Values estimated by a neural network for known or invented materials (not simulated directly)

Crystal & Symmetry & Theory & Remark & top zone-centre optical mode [1/cm] \\
\hline
rhombohedral KNa$_{2}$Ge$_{4}$C$_{4}$ & #166 & ML-DFT (r2SCAN) & without LO-TO splitting & 999 \\